Machine-learning estimates, not calculations

baddeleyite-type HfO2, W at a Hf site next to a Cr interstitial; surrogate HSE06 (remark: shallow levels aren't counted); +4/+3 thermodynamic level (from VBM): 2.25 eV
alpha-Al2O3, interstitial Cl next to interstitial Cu; estimated HSE06 (remark: shallow levels aren't counted); +1/0 level relative to the VBM: 4.13 eV